* Hf2Ni2PRh (space group P-6m2, no. 187): ML-r2SCAN estimated Eg 0.00 eV
* Tc4LaGe2 (space group Cmmm, no. 65): ML-r2SCAN estimated Eg 0.00 eV
* Pb5Sr5Se4S6 (space group Pm, no. 6): ML-r2SCAN estimated Eg 1.62 eV
* Ga2Pd5YYb (space group P4/mmm, no. 123): ML-r2SCAN estimated Eg 0.00 eV
* HgCs2 (space group R-3m, no. 166): ML-vdW-DF-cx estimated Eg 0.00 eV
* Y8Hf5Sc15 (space group Cc): ML-r2SCAN estimated Eg 0.00 eV
* Nb5SnSe8 (space group C2/m, no. 12): ML-r2SCAN estimated Eg 0.00 eV
* Pd4ScSb3 (space group R-3m, no. 166): ML-r2SCAN estimated Eg 0.00 eV
* Ir3Ni2In5Y4 (space group P1, no. 1): ML-r2SCAN estimated Eg 0.00 eV
* Cu4BaSb2 (space group R-3m, no. 166): ML-r2SCAN estimated Eg 0.00 eV
* Ga3BiO6 (space group R3): ML-r2SCAN estimated Eg 3.43 eV
* CdAuAgS2 (space group P2, no. 3): ML-r2SCAN+rVV10 estimated Eg 1.23 eV